Q: What does ML-r2SCAN give for ScSrRbF6 (space group P-31c)?
A: The m_h* is 27.7 m_0.

Task: estimate the ML-r2SCAN result for the a-SiO2/a-HfO2 interface with Ta–V oxide interlayer (cation ratio 50:50) (remark: a learned potential made the glass; this method failed a lab check; the HfO2 is largely crystalline).
Answer: ΔV_T -0.288 V

Q: What does ML-r2SCAN+rVV10 with HSE06 band edges give for P-4m2 AlInAs2(100) [zincblende (110)] on Cmce BaSiN2(010)?
A: The ΔE_v (AlInAs2 relative to BaSiN2) is -0.79 eV.

Task: estimate the ML-r2SCAN+rVV10 result for a CuAu(101)/SiO2(001) (α-cristobalite structure) stack (remark: this method failed a lab check).
Answer: work of separation W_sep 1.39 J/m2

Task: estimate the ML-r2SCAN with HSE06 band edges result for O replacing Br in Ni3BaBr8 (space group Pm-3m) (remark: further charges may be stable).
Answer: acceptor ionization energy (-/0) 1.32 eV

Q: What does ML-r2SCAN give for Ca4As2Te (space group I-42d)?
A: The K_0 is 43.9 GPa.

Q: What does ML-r2SCAN+rVV10 give for P4/mmm MnPd(001) on Pm-3n Mo3Si(110) (remark: this method failed a lab check)?
A: The work of separation W_sep is 4.32 J/m2.

Q: What does ML-r2SCAN+rVV10 with HSE06 band edges give for the BeO(10-10)/c-BN(110) heterojunction?
A: The ΔE_v (BeO relative to BN) is -1.51 eV.

Q: What does ML-r2SCAN give for PuCd(NbO4)2 (space group I-4m2)?
A: The ΔE_f is -2.82 eV per atom.

Task: estimate the ML model of a dielectric-dependent hybrid with spin–orbit coupling result for PbTiO3/BiSc0.25Lu0.75O3 on KTaO3(001) (remark: this method failed a lab check).
Answer: ΔE_c (BiSc0.25Lu0.75O3 relative to PbTiO3) 1.25 eV

Task: estimate the ML-r2SCAN result for BiO4I (space group Pca21) (remark: without LO-TO splitting).
Answer: highest optical phonon frequency at Γ 772 1/cm

Task: estimate the ML-r2SCAN+U result for the (110) facet of FeF2 (space group P42/mnm) (from the bulk band edges).
Answer: ionization potential 5.76 eV